Output of a DFT surrogate for materials that may not exist (not calculations).

Within ML-HSE, Ta2SrSi4O14 [Pc, monoclinic] is found to have an electronic permittivity of 2.9.

MgTi2O5 (magnesium dititanate) [P-1, triclinic] was studied in ML-r²SCAN, where its electronic permittivity equals 4.8.

SnMnSrF6 [P3, trigonal] was studied in ML-r2SCAN+U and HSE06, where its electronic permittivity equals 2.7.

Within ML-HSE, Mn3Mg2O8 [C2/m, monoclinic] is found to have an electronic permittivity of 5.0.

Be2MgO3 [C2/m] was studied in ML-r²SCAN, where its electronic permittivity by r2SCAN equals 3.0.

Within ML-r2SCAN and r2SCAN+rVV10, Ca2Cl3 [C2/m, monoclinic] is found to have an electronic permittivity of 3.3.

Within ML-HSE, GaAc2O6 [Cm] is found to have an electronic permittivity of 3.6.

InAuRa2O4 [P4/mmm, tetragonal] was studied in ML-HSE, where its electronic permittivity equals 4.3.

Within ML-r²SCAN, MgAl2S4 (magnesium thioaluminate) [R32, rhombohedral] is found to have an electronic permittivity by r2SCAN of 4.3.

SnNaP3O9 [P-1, triclinic] was studied in ML-HSE, where its electronic permittivity equals 2.7.

AuSc6RbO11 [P-1, triclinic] was studied in ML-r²SCAN, where its electronic permittivity equals 4.2.

Sr4SiSnGe2O12 [Pmc2_1, orthorhombic] was studied in ML-HSE, where its electronic permittivity equals 3.2.